Estimated by a model fitted to DFT

## SrZnF4(001)/MgWO4(010)
ML-r2SCAN+rVV10 results
work of separation: 0.84 J/m²

## CoPt(101)/V5Si3(101)
ML-r2SCAN+rVV10 results
work of separation: 4.4 J/m²

## Nb(110) coating on Bi2O3(010) (bismite structure)
ML-r2SCAN+rVV10 results
remark: this method failed a lab check: a work of adhesion's change between two substrates
work of separation: 2.14 J/m²

## TiB(001)/RbBr(100)
ML-r2SCAN+rVV10 results
remark: this method failed a lab check: work of separation
work of separation: 0.66 J/m²

## Sr(001) coating on Sr-terminated SrMoO3(001) (cubic perovskite structure)
ML-r2SCAN+rVV10 results
remark: this method has passed no lab check, and failed one on pairs that react
work of separation: 0.68 J/m²

## Ta2Si(112)/MoC(11-20)
ML-r2SCAN+rVV10 results
work of separation: 5.52 J/m²

## Zr(0001) coating on HfSi2(111) (C49 structure)
ML-r2SCAN+rVV10 results
remark: this method has passed no lab check, and failed one on pairs that react
work of separation: 3.77 J/m²

## Al(110)/BaZnF4(010)
ML-r2SCAN+rVV10 results
remark: this method failed a lab check: work of separation
work of separation: 0.38 J/m²

## P42/mnm V8N(110) on Fm-3m Ag(100)
ML-r2SCAN+rVV10 results
work of separation: 3.03 J/m²

## Pm-3m HoTl(100) on Fm-3m BaSe(100)
ML-r2SCAN+rVV10 results
remark: this method failed a lab check: work of separation
work of separation: 0.95 J/m²

## Pd7Se4(110)/ZrNi3(10-11)
ML-r2SCAN+rVV10 results
work of separation: 3.68 J/m²

## SrTl(110)/KDyS2(10-14)
ML-r2SCAN+rVV10 results
remark: this method failed a lab check: work of separation
work of separation: 0.93 J/m²

## cubic La(111)/LaMg2(100)
ML-r2SCAN+rVV10 results
work of separation: 1.73 J/m²

## HfRu(100)/V3Si(110)
ML-r2SCAN+rVV10 results
work of separation: 5.3 J/m²

## TaIr3(110)/CuGaSe2(110)
ML-r2SCAN+rVV10 results
remark: this method failed a lab check: work of separation
work of separation: 2.74 J/m²

## Fm-3m HfN(100) on I4/mmm Gd2BiO2(103)
ML-r2SCAN+rVV10 results
work of separation: 1.83 J/m²

## Pm-3m FeNi3(111) on Pnma Ca2Ge(100)
ML-r2SCAN+rVV10 results
remark: this method failed a lab check: work of separation
work of separation: 1.63 J/m²

## cubic TaN(100)/ScGe(001)
ML-r2SCAN+rVV10 results
work of separation: 1.89 J/m²

## ScAs(100)/AlInP2(001) [zincblende (100)]
ML-r2SCAN+rVV10 results
remark: this method failed a lab check: work of separation
work of separation: 1.37 J/m²

## I41/amd BaCu2O2(001) on P4/nmm BiOBr(001)
ML-r2SCAN+rVV10 results
work of separation: 0.58 J/m²

## P63/mmc Ti2AlN(0001) on F-43m HfPdSn(110)
ML-r2SCAN+rVV10 results
remark: this method failed a lab check: work of separation
work of separation: 4.09 J/m²

## Pm-3m MgAu(110) on I41/amd Sn(110)
ML-r2SCAN+rVV10 results
work of separation: 1.39 J/m²

## In(110)/tetragonal MoO2(001)
ML-r2SCAN+rVV10 results
work of separation: 1.06 J/m²

## P63/mmc Be(0001) on P-1 Bi4O7(010)
ML-r2SCAN+rVV10 results
remark: this method failed a lab check: work of separation
work of separation: 1.04 J/m²

## Im-3m Cr(110) on I-42d AgInSe2(110)
ML-r2SCAN+rVV10 results
remark: this method failed a lab check: work of separation
work of separation: 2.13 J/m²

## WS2(0001)/PrAlO3(0001)
ML-r2SCAN+rVV10 results
work of separation: 0.44 J/m²

## Fm-3m PtSn2(110) on P63/mmc Er(10-11)
ML-r2SCAN+rVV10 results
work of separation: 2.73 J/m²

## AgCl(110)/rhombohedral MoS2(0001)
ML-r2SCAN+rVV10 results
work of separation: 0.44 J/m²

## Sc(0001) coating on WSi-terminated W5Si3(110) (W5Si3 structure)
ML-r2SCAN+rVV10 results
remark: this method has passed no lab check, and failed one on pairs that react
work of separation: 3.98 J/m²

## HoTl(111)/HfS2(0001)
ML-r2SCAN+rVV10 results
remark: this method failed a lab check: work of separation
work of separation: 1.44 J/m²

## Fe3Si(100)/CaCN2(01-12)
ML-r2SCAN+rVV10 results
remark: this method failed a lab check: work of separation
work of separation: 1.14 J/m²

## ThOSe(001)/NdOCl(001)
ML-r2SCAN+rVV10 results
work of separation: 0.76 J/m²